| Compound | Symmetry | Case | Method | Remark | Result |
|---|---|---|---|---|---|
| BaAs | P-6m2 | at 300 K | ML-r²SCAN+rVV10 | - | isochoric volumetric heat capacity 1.13 MJ/(m³ K) |
| Ti<sub>12</sub>CrBi<sub>6</sub>Ru<sub>2</sub> | P1, triclinic | - | ML-r²SCAN | - | estimated electronic band gap E<sub>g</sub> with SOC included 0.00 eV |
| SrU<sub>2</sub>S<sub>5</sub> | P2<sub>1</sub>/c, monoclinic | - | ML-r²SCAN | - | elastic tensor component C<sub>13</sub> 43 GPa |
| Gd<sub>4</sub>N<sub>2</sub>Se<sub>3</sub> | C2/m, monoclinic | - | ML-r²SCAN | - | paramagnetic Curie–Weiss temperature -23 K |
| U<sub>2</sub>In<sub>2</sub>Sn | P4<sub>2</sub>/mnm, tetragonal | - | ML-r²SCAN | - | Fermi-level spin polarization 20 % |
| Hf4In6AgPd19 | P-4 | - | ML-r²SCAN | - | unscreened intraband plasma energy 3.06 eV |
| ScNiIr<sub>4</sub>Ga<sub>2</sub> | P4/mmm, tetragonal | - | ML-r²SCAN | probably metallic, and in good metals electrons carry most of the heat | glass limit of κ<sub>lat</sub> 0.97 W/m·K |
| CaSmSi<sub>2</sub>Ru<sub>2</sub>N | R3m, rhombohedral | - | ML-r²SCAN | - | universal anisotropy index A^U 0.90 |
| Ba<sub>2</sub>MgV<sub>4</sub>ZnS<sub>11</sub> | Cm, monoclinic | Zn antisite on the S site (Zn<sub>S</sub>), Δμ at the growth limit of lowest defect ΔH<sub>f</sub> | ML-r²SCAN with HSE06 band edges | further charges may be stable | defect formation energy ΔH<sub>D</sub>,q (q = +1, E<sub>F</sub> = E<sub>V</sub>) 1.25 eV |
| YScO<sub>2</sub>(O<sub>2</sub>) | P2<sub>1</sub>/c, monoclinic | - | ML-r²SCAN shifted to the HSE06 gap | - | photon energy at which the direct absorption coefficient reaches 10 μm⁻¹ 6.03 eV |
| AgOsO<sub>2</sub>F<sub>6</sub> | P-1, triclinic | - | ML-r²SCAN+U+rVV10 | - | isochoric specific heat capacity (298 K) 0.454 J/(g K) |
| Ni5Ge3S | P-6m2 | - | ML-r²SCAN | - | ratio of bulk to shear moduli (K/G) 2.85 |
| KHg(SCN)<sub>3</sub> | P2<sub>1</sub>/m, monoclinic | - | ML-r²SCAN | - | wavenumber of the highest-lying longitudinal polar phonon 2281 cm⁻¹ |
| CaTiGe<sub>3</sub>O<sub>9</sub> | P-6c2, hexagonal | - | ML-r²SCAN | - | v<sub>l</sub> 6.48 km s⁻¹ |
| Sr(PF6)Cl | R3m | - | ML-r²SCAN | - | Poisson's ratio ν 0.322 |
| trinickel silicide (Ni<sub>3</sub>Si) | P6<sub>3</sub>/mmc, hexagonal | - | ML-OFR2 | - | mass density 8.22 g/cm^3 |